Surrogate-model predictions

Compound; Method; Remark; Work of separation [J/m²]
P6_3/mmc nickel antimonide (10-10)/Pnma titanium monosilicide (210); estimated r2SCAN+rVV10; -; 1.59
P6/mmm hafnium diboride (11-20)/P6_3/mmc magnesium (10-11); estimated r2SCAN+rVV10; -; 3
antimony (0001)/dimolybdenum nitride (100) stack; estimated r2SCAN+rVV10; this method has passed no lab check, and failed one on pairs that react; 1.46
P6_3/mmc holmium (0001)/I4/mcm strontium disulfide (001); estimated r2SCAN+rVV10; this method failed a lab check: work of separation; 3